Approximate values from a learned model for real and hypothetical materials (not simulated directly):

film of ScIn3 on GaN(0001) by ML-r²SCAN → interfacial energy per unit area (γ_int) 0.4 J m-2
film of Zr on AlP(110) by ML-r²SCAN → interfacial energy per unit area (γ_int) -0.9 J m-2